Estimates, from a fitted model

Columns: ML-estimated direct bandgap [eV]; ML-estimated formation enthalpy [eV/atom]; ML-estimated highest Γ-point phonon frequency [cm⁻¹]; ML-estimated atomic volume Ω [Å³]
Nd3AlTe6 | 1.15, -1.44, 260, 32
Ca3Ag2Sn3Se8S | 1.84, -1.01, 270, 25
Hf3Mg4S10 | 2.63, -1.75, 380, 21
Al10K2Na2O17 | 6.40, -3.17, 950, 12.5
Na2PdN2 | 1.83, -0.15, 850, 14.1
InK9Sb4 | 1.12, -0.53, 190, 40
As2F6 | 7.13, -2.19, 690, 16.5
Cs4Li2Mn6S11Zr | 2.41, -1.37, 420, 25
Al2EuSe4 | 2.55, -1.51, 390, 26
NiGa2S3.2Se0.8 | 1.56, -0.82, 430, 20
Na3P2Sn | 1.51, -0.45, 310, 24
AgAs2H2C2ClO2 | 3.69, -0.38, 2500, 15.7
Ag3As4YZn3 | 0.61, -0.40, 230, 19.4
LiLa0.9Y0.1O2 | 5.47, -3.14, 630, 13.3
C2.5Si0.5H18N3Bi2I9 | 2.27, -0.33, 2700, 19.5
InAs0.9887N0.0113 | 0.59, -0.28, 270, 28